At the ML-r2SCAN+U level, Si4Ge2Se6O3 (R-3c) shows a vibrational free energy (100 K) of 47 meV/atom. At the ML-r2SCAN shifted to the HSE06 gap level, Pd2UO5 (Pna21) shows an onset of direct absorption at 10 per μm of 2.4 eV.